compound	space group	case	method	remark	result
Sc2CuRuO6	C2/m	-	ML-PBEsol+U	without LO-TO splitting	ω_max(Γ) 674 cm^-1
InYS2Cl2	P21	-	ML-r²SCAN	-	electron band mass 0.95 m_0
NbAlCu	P2/m	-	ML-r²SCAN	without LO-TO splitting	ω_max(Γ) 367 cm^-1
Ba4Os3O10	P2_1/c	-	ML-r²SCAN	-	modulus of elasticity in shear 47.5 GPa
Y2SnTe	I4_1/amd	-	ML-HSE06	-	predicted bandgap 0.00 eV
RbCu2VTe4	Ama2	copper on the rubidium site	ML-HSE06	further charges may be stable	donor level (1+/0) above E_v 0.01 eV
ordered In1.75Al0.25O3	P-1	vacant indium site, in the growth regime where the defect forms most readily	ML-r2SCAN with HSE06 band edges	further charges may be stable	midgap formation energy 5.40 eV
Y2Hf8Zr10N9	C2/m	(100) surface	ML-r²SCAN	-	work function 3.53 eV
LaTiO2N	R-3	Zr on La's site	an ML model of the study of a defect (r2SCAN, against HSE06's band edges, with one trapped carrier's self-interaction removed)	further charges may be stable	defect formation energy (DFE) with E_F at the center of the band gap, under defect-favoring growth conditions 0.49 eV
NaCr5Se8	C2/m	-	ML-r²SCAN	-	hole eff. mass 1.19 m_0
Bi3H26C19S6I8N5	C2/c	-	ML-r2SCAN+rVV10	-	electron band mass 1.98 m_0
InPa2Te4	P2/m	-	ML-r2SCAN+rVV10	-	plasma frequency ω_p 1.22 eV